Estimates only: a machine-learned model predicted what each named method would give, and no value below is a calculation or measurement. Some random noise has been added.

Surrogate r2SCAN meta-GGA | substitutional Ge on the Si site at the buried interface of CoSi-covered Si(111) (remark: an idealized interface) | dopant segregation energy (positive if the dopant prefers the semiconductor interior to every interface site) | about 0.1 eV
Entry for one Zn atom in an interstitial position at the interface of Ge(100) with an overlayer of Pt3Sn (relaxed from COD 1523555) (remark: an idealized interface): surrogate r2SCAN meta-GGA segregation energy (final minus initial energy as the dopant leaves the semiconductor interior for the best interface site) = about -3.0 eV.
Method: surrogate r2SCAN meta-GGA; property: interface segregation energy (referenced to the dopant inside the semiconductor, negative if the best interface site attracts it); structure: the Ga-on-Si substitution where BeAu meets Si(100) (remark: an idealized interface); value: -1.0 eV.
Here the segregation energy for N at an interstitial site at the a-Y0.6B0.4O1.5/Si(100) interface (remark: an idealized interface; a learned potential made the glass) is given by surrogate r2SCAN meta-GGA as -1.26 eV.
For substitutional Al at the plane of contact between WC (WC type) and Si(111) (remark: an idealized interface), the bulk-to-interface segregation energy expected from surrogate r2SCAN meta-GGA is -1.8 eV.
For Te on the Si sublattice located at the Si(100)/LaGa2 (relaxed from COD 8101139) boundary (remark: an idealized interface), we find the surrogate r2SCAN meta-GGA segregation energy (best interface site versus semiconductor bulk, negative values favour pile-up) to be -1.7 eV.
For the Mg_Ge substitutional defect at an interface site in the a-La2O3/Ge(100) stack (remark: an idealized interface; a learned potential made the glass), the segregation energy (energy change on moving the dopant from inside the semiconductor to its most stable interface site) expected from surrogate r2SCAN meta-GGA is -3.0 eV.
The short answer is that the surrogate r2SCAN meta-GGA best-site segregation energy for the a-SrO/SiGe(100) heterointerface hosting an interstitial C atom (remark: an idealized interface; a learned potential made the glass) is -0.5 eV.
In surrogate r2SCAN meta-GGA, the segregation energy per atom (most stable interface position minus a position inside the semiconductor) associated with an interface between ScPt and Si(111) containing the Hf interstitial (remark: an idealized interface) is about -2.4 eV.
